YMoN3 (space group P2_12_12) / ML-r2SCAN (remark: without LO-TO splitting) / top optical phonon 960 cm-1
Sr2SnO2Se2 (space group C2/m) / ML-r2SCAN (remark: without LO-TO splitting) / top optical phonon 583 cm-1
Rb2HfI6 (space group Fm-3m) / ML-r²SCAN+rVV10 (remark: without LO-TO splitting) / top optical phonon 166 cm-1
Si3Sn2Ge (space group P3m1) / ML-r2SCAN (remark: without LO-TO splitting) / top optical phonon 440 cm-1
K6Sr2Sb5Te2Pd (space group P63/mmc) / ML-r2SCAN (remark: without LO-TO splitting) / top optical phonon 203 cm-1
Zr6ZnSnAu (space group Cccm) / ML-r2SCAN (remark: without LO-TO splitting) / top optical phonon 230 cm-1
KTa5C5 (space group Im-3) / ML-r2SCAN (remark: without LO-TO splitting) / top optical phonon 751 cm-1
Sr4MgNi2Ag (space group I2_12_12_1) / ML-r2SCAN (remark: without LO-TO splitting) / top optical phonon 233 cm-1
MgAl10O16 (space group R3m) / ML-r²SCANh (remark: without LO-TO splitting) / top optical phonon 895 cm-1
LaVWO6 (space group P4_2nm) / ML-r²SCAN+U (remark: without LO-TO splitting) / top optical phonon 831 cm-1
CsCa2Be3Sn4P9 (space group P21) / ML-r²SCANh (remark: without LO-TO splitting) / top optical phonon 552 cm-1
MgSc3In2Pd4 (space group Immm) / ML-r2SCAN (remark: without LO-TO splitting) / top optical phonon 250 cm-1
Sr5AlSbTe3Se11 (space group Cmc21) / ML-r²SCAN+rVV10 (remark: without LO-TO splitting) / top optical phonon 361 cm-1
Mg2(SeO3)F2 (space group Pnma) / ML-r2SCAN (remark: without LO-TO splitting) / top optical phonon 839 cm-1
Zr(TeO3)2 (space group Pa-3) / ML-r2SCAN (remark: without LO-TO splitting) / top optical phonon 874 cm-1
KErTe2 (space group R-3m) / ML-r²SCAN+rVV10 (remark: without LO-TO splitting) / top optical phonon 156 cm-1
TiV2O6 (space group Pnnm) / ML-r²SCAN+U (remark: without LO-TO splitting) / top optical phonon 818 cm-1
YTaAlPO7 (space group R3) / ML-r²SCAN+rVV10 (remark: without LO-TO splitting) / top optical phonon 950 cm-1
Ba2NaMn3F12 (space group C2/m) / ML-r²SCAN+U (remark: without LO-TO splitting) / top optical phonon 538 cm-1
Sr3MgGeN4 (space group C2) / ML-r2SCAN (remark: without LO-TO splitting) / top optical phonon 679 cm-1
ZnGa2SiO6 (space group C2/c) / ML-r2SCAN (remark: without LO-TO splitting) / top optical phonon 1018 cm-1
Ra4Zr3TiO12 (space group I4mm) / ML-r²SCANh (remark: without LO-TO splitting) / top optical phonon 760 cm-1
CuHg2AlS4 (space group Pmn2_1) / ML-r²SCAN+rVV10 (remark: without LO-TO splitting) / top optical phonon 439 cm-1
Y3Sc4GaO12 (space group P63/m) / ML-HSE06 (remark: without LO-TO splitting) / top optical phonon 732 cm-1
K17Na7Lu7HF44 (space group Fm-3m) / ML-r2SCAN (remark: without LO-TO splitting) / top optical phonon 609 cm-1
Al4In4Ge4TeS3 (space group P2_1) / ML-r2SCAN (remark: without LO-TO splitting) / top optical phonon 413 cm-1
Na2NiF4 (space group I4/mmm) / ML-r²SCAN+U (remark: without LO-TO splitting) / top optical phonon 494 cm-1
Hf4Mn3Bi3C3O10 (space group Amm2) / ML-r2SCAN (remark: without LO-TO splitting) / top optical phonon 1047 cm-1
ZnHg4O5 (space group P3m1) / ML-r²SCAN+rVV10 (remark: without LO-TO splitting) / top optical phonon 556 cm-1
MgBeGe2P4 (space group P63/mmc) / ML-HSEsol (remark: without LO-TO splitting) / top optical phonon 571 cm-1
Mg2ZnP2 (space group Cmc2_1) / ML-r2SCAN (remark: without LO-TO splitting) / top optical phonon 357 cm-1
Ag2GaBO4 (space group Pmn21) / ML-r2SCAN (remark: without LO-TO splitting) / top optical phonon 973 cm-1